Properties predicted by machine learning for possibly hypothetical materials (not simulated directly)

According to an ML model of a dielectric-dependent hybrid + SOC, LaScO₃/Y₀.₅Bi₀.₅Al₀.₂₅Sc₀.₇₅O₃ (substrate: KTa₀.₇₅Sb₀.₂₅O₃(001)) (remark: this method failed a lab check) has an electron barrier from the first layer into the second of -1.15 eV. According to an ML model of a dielectric-dependent hybrid + SOC, the PbZr0.25Ti0.75O3–BiAl0.25Sc0.75O3 heterointerface, (001) orientation, at the in-plane lattice constant of Ba0.5Pb0.5TiO3 (remark: this method failed a lab check) has an electron barrier from the first layer into the second of 0.89 eV. At the ML model of a dielectric-dependent hybrid + SOC level, KNbO3/Ba0.5Ca0.5HfO3 on KTaO3(001) (remark: this method failed a lab check) shows an electron barrier from the first layer into the second of 2.74 eV. At the ML model of a dielectric-dependent hybrid + SOC level, BaTiO₃/KTaₓNb₁₋ₓO₃ (x = 0.5) (substrate: PrScO₃(001)) (remark: this method failed a lab check) shows an electron barrier from the first layer into the second of -0.15 eV. At the ML model of a dielectric-dependent hybrid + SOC level, PbSnO₃/KNbO₃ (substrate: KTaO₃(001)) (remark: this method failed a lab check) shows an electron barrier from the first layer into the second of -0.68 eV. At the ML model of a dielectric-dependent hybrid + SOC level, the BiAl0.75Sc0.25O3–NaSbO3 heterointerface, (001) orientation, at the in-plane lattice constant of YGaO3 (remark: this method failed a lab check) shows an electron barrier from the first layer into the second of -1.08 eV. According to an ML model of a dielectric-dependent hybrid + SOC, PbTiO₃/NaNbO₃ (substrate: K₀.₅Na₀.₅Nb₀.₅Sb₀.₅O₃(001)) (remark: this method failed a lab check) has an electron barrier from the first layer into the second of -0.21 eV. At the ML model of a dielectric-dependent hybrid + SOC level, BiScₓIn₁₋ₓO₃ (x = 0.5)/Ba₀.₅Sr₀.₅Zr₀.₇₅Sn₀.₂₅O₃ (substrate: KTaO₃(001)) (remark: this method failed a lab check) shows an electron barrier from the first layer into the second of 1.16 eV. At the ML model of a dielectric-dependent hybrid + SOC level, β-AlₓIn₁₋ₓGaO₃ (x = 0.5)/β-AlGaO₃ (substrate: β-Al₁.₅In₀.₅O₃(001)) (remark: this method failed a lab check) shows an electron barrier from the first layer into the second of 0.93 eV. At the ML model of a dielectric-dependent hybrid + SOC level, β-AlGaO₃/β-Ga₂O₃ (substrate: β-Al₀.₂₅In₀.₂₅Ga₁.₅O₃(010)) (remark: this method failed a lab check) shows an electron barrier from the first layer into the second of -1.05 eV. At the ML model of a dielectric-dependent hybrid + SOC level, NaTaₓSb₁₋ₓO₃ (x = 0.25)/Y₀.₅Bi₀.₅Al₀.₂₅Sc₀.₇₅O₃ (substrate: SrHfO₃(001)) (remark: this method failed a lab check) shows an electron barrier from the first layer into the second of 1.90 eV. According to an ML model of a dielectric-dependent hybrid + SOC, β-(InₓGa₁₋ₓ)₂O₃ (x = 0.125)/β-AlInₓGa₁₋ₓO₃ (x = 0.5) (substrate: β-Al₀.₅Ga₁.₅O₃(010)) (remark: this method failed a lab check) has an electron barrier from the first layer into the second of 0.24 eV. At the ML model of a dielectric-dependent hybrid + SOC level, PbSnO₃/LaₓY₁₋ₓLuO₃ (x = 0.5) (substrate: SrZrO₃(001)) (remark: this method failed a lab check) shows an electron barrier from the first layer into the second of 3.45 eV. According to an ML model of a dielectric-dependent hybrid + SOC, β-AlₓIn₁₋ₓGaO₃ (x = 0.75)/β-Al₀.₅In₀.₂₅Ga₁.₂₅O₃ (substrate: β-Al₀.₅In₀.₂₅Ga₁.₂₅O₃(001)) (remark: this method failed a lab check) has an electron barrier from the first layer into the second of -0.24 eV. According to an ML model of a dielectric-dependent hybrid + SOC, Sr₀.₅Pb₀.₅Zr₀.₅Hf₀.₅O₃/YAlₓSc₁₋ₓO₃ (x = 0.75) (substrate: LaAlO₃(001)) (remark: this method failed a lab check) has an electron barrier from the first layer into the second of 2.19 eV. At the ML model of a dielectric-dependent hybrid + SOC level, β-(InₓGa₁₋ₓ)₂O₃ (x = 0.25)/β-(InₓGa₁₋ₓ)₂O₃ (x = 0.125) (substrate: β-Ga₂O₃(010)) (remark: this method failed a lab check) shows an electron barrier from the first layer into the second of 0.27 eV. According to an ML model of a dielectric-dependent hybrid + SOC, SrZrO₃/NaTaO₃ (substrate: SrTiO₃(001)) (remark: this method failed a lab check) has an electron barrier from the first layer into the second of -1.43 eV. According to an ML model of a dielectric-dependent hybrid + SOC, SrTiₓGe₁₋ₓO₃ (x = 0.75)/LaₓY₁₋ₓScO₃ (x = 0.5) (substrate: LaAl₀.₂₅Sc₀.₇₅O₃(001)) (remark: this method failed a lab check) has an electron barrier from the first layer into the second of 2.54 eV. At the ML model of a dielectric-dependent hybrid + SOC level, NaSbO3/CaHf0.5Ti0.5O3 on LaGaO3(001) (remark: this method failed a lab check) shows an electron barrier from the first layer into the second of 2.29 eV. According to an ML model of a dielectric-dependent hybrid + SOC, BaSnₓGe₁₋ₓO₃ (x = 0.75)/KₓAg₁₋ₓNbO₃ (x = 0.5) (substrate: SrZrO₃(001)) (remark: this method failed a lab check) has an electron barrier from the first layer into the second of 0.72 eV. At the ML model of a dielectric-dependent hybrid + SOC level, BaₓPb₁₋ₓSnO₃ (x = 0.5)/SrSnO₃ (substrate: KTaO₃(001)) (remark: this method failed a lab check) shows an electron barrier from the first layer into the second of 0.51 eV. According to an ML model of a dielectric-dependent hybrid + SOC, PbTiₓGe₁₋ₓO₃ (x = 0.25)/KNbO₃ (substrate: GdScO₃(001)) (remark: this method failed a lab check) has an electron barrier from the first layer into the second of -0.48 eV. At the ML model of a dielectric-dependent hybrid + SOC level, β-(AlₓGa₁₋ₓ)₂O₃ (x = 0.625)/β-AlₓIn₁₋ₓGaO₃ (x = 0.75) (substrate: β-Al₀.₇₅In₀.₂₅GaO₃(001)) (remark: this method failed a lab check) shows an electron barrier from the first layer into the second of -0.67 eV. According to an ML model of a dielectric-dependent hybrid + SOC, β-Ga₂O₃/β-(AlₓGa₁₋ₓ)₂O₃ (x = 0.75) (substrate: β-Al₀.₂₅In₀.₅Ga₁.₂₅O₃(2̄01)) (remark: this method failed a lab check) has an electron barrier from the first layer into the second of 1.16 eV.